Machine-learning estimates (not calculations):

crystal, space group, case, method, mean electron effective mass [electron masses]
MnAl2SeS3, Pcca, -, ML-r2SCAN+rVV10, 1.62
GePd3F16, Amm2, -, ML-r2SCAN+rVV10, 2.32
calcium titanate, "R3c, no. 161", -, ML-r2SCAN, 2.06
LiAlSnS4, "R-3m, no. 166", -, ML-r2SCAN, 0.45
IrPS4, "Pna21, no. 33", -, ML-r2SCAN+rVV10, 1.37
Ca3GaSb3, P63, -, ML-r2SCAN+rVV10, 0.42
BiS2, R3m, -, ML-r2SCAN+rVV10, 0.34
K5InSe4, "P21/c, no. 14", -, ML-r2SCAN+rVV10, 0.33
RbH16C18O3, "I4/m, no. 87", -, ML-r2SCAN+rVV10, 5.7
C16H16O2Se, "Pma2, no. 28", -, ML-r2SCAN+rVV10, 5.2
SrIn2AsP, "P-3m1, no. 164", -, ML-r2SCAN, 0.080
Ba3WN4, "C2/c, no. 15", -, ML-r2SCAN, 1.11
AlSiO2N, Pca21, -, ML-r2SCAN+rVV10, 0.46
NiFe2SiO6, "Pna21, no. 33", -, ML-r2SCAN+U, 20.5
CdBe2S3, "Cmc21, no. 36", carriers: electrons, "ML-HSE06 with spin-orbit coupling where it matters, over all directions", 0.40
TlNpSe2Cl, "P21/m, no. 11", -, ML-r2SCAN+rVV10, 9.7
BaCu2ThS4, "C2/m, no. 12", carriers: electrons, "ML-HSE06 with spin-orbit coupling where it matters, over all directions", 0.68
ScMgN2, "Pmn21, no. 31", -, ML-r2SCAN, 1.13
Li3Sr3Y5O12, Pm, -, ML-r2SCAN, 0.87
Sb4Te3Mo2Se7, I-4, -, ML-r2SCAN, 0.56
Rb6LiGdSi10P4O35, P21/c, -, ML-r2SCAN, 0.88
Y4Ti8BiMo3O24, "R3, no. 146", -, ML-r2SCAN+U, 9.1
BiTbH2I4, "P2/m, no. 10", -, ML-r2SCAN+rVV10, 0.54
YIrZn4, "F-43m, no. 216", -, ML-r2SCAN, 0.89
K2NiMnO6, "P63/m, no. 176", -, ML-r2SCAN+U, 5.7
C20H24N4O8, "P-1, no. 2", -, ML-r2SCAN+rVV10, 4.4
AgCs2In3F12, R-3m, -, ML-r2SCAN, 0.56
Sb10H4I2, "P21/c, no. 14", -, ML-r2SCAN+rVV10, 0.36
Sr5Pr6V2AgO18, "C2/c, no. 15", -, ML-r2SCAN, 10.0
YSb7(PO4)8, "Cm, no. 8", -, ML-r2SCAN, 1.88
SrMoF6, "P-1, no. 2", -, ML-r2SCAN+U, 16.5
KY(SeO4)2, "C2/m, no. 12", -, ML-r2SCAN, 0.72